Compound	Space group	System	Theory	Remark	Result
Al32CP31	P-43m	(211) surface	ML-r2SCAN+rVV10	-	surface energy γ 1.4 J/m^2
lanthanum diphosphide	P21/c	silicon substitutional on phosphorus (SiP)	ML-DD-RSH-CAM	further charges may be stable	(0/-) defect level above the top of the valence band 0.4 eV